formula & case & functional & remark & formation energy in the +1 charge state with the Fermi level at the valence band maximum [eV] \\
\hline
gamma-manganese tetraphosphide & Se at the P position, under the most favorable growth conditions for the defect & ML-r2SCAN with HSE06 band edges & further charges may be stable & 0.33 \\